{"formula": "Ba4Sr7Ni3Au3", "sg": "#25", "xc": "ML-r²SCAN+rVV10", "plasmonic quality factor −ε1/ε2 at 633 nm": 0.44}
{"formula": "Ca2CuAg", "sg": "#38", "xc": "ML-r2SCAN", "plasmonic quality factor −ε1/ε2 at 633 nm": 0.98}
{"formula": "La2AuAgZn", "sg": "#11", "xc": "ML-r2SCAN", "plasmonic quality factor −ε1/ε2 at 633 nm": 0.58}
{"formula": "Sc4Nb3Ga", "sg": "#123", "xc": "ML-r2SCAN", "plasmonic quality factor −ε1/ε2 at 633 nm": 0.23}
{"formula": "Zr2FeIn8", "sg": "#123", "xc": "ML-r2SCAN", "plasmonic quality factor −ε1/ε2 at 633 nm": 0.07}
{"formula": "Sc4PtGe3", "sg": "P4/mmm", "xc": "ML-r2SCAN", "plasmonic quality factor −ε1/ε2 at 633 nm": 0.10}
{"formula": "La2IrAl8", "sg": "#123", "xc": "ML-r2SCAN", "plasmonic quality factor −ε1/ε2 at 633 nm": 0.07}
{"formula": "La4In9Sn27Ge8", "sg": "#1", "xc": "ML-r2SCAN", "plasmonic quality factor −ε1/ε2 at 633 nm": 0.35}
{"formula": "Pt13Mo3", "sg": "#38", "xc": "ML-r2SCAN", "plasmonic quality factor −ε1/ε2 at 633 nm": 0.24}
{"formula": "In3Zn9Ge2", "sg": "#71", "xc": "ML-r2SCAN", "plasmonic quality factor −ε1/ε2 at 633 nm": 1.33}
{"formula": "SrCaPt2Ir4", "sg": "Amm2", "xc": "ML-r2SCAN", "plasmonic quality factor −ε1/ε2 at 633 nm": 0.17}
{"formula": "AgScAu4In2", "sg": "#166", "xc": "ML-r2SCAN", "plasmonic quality factor −ε1/ε2 at 633 nm": 0.84}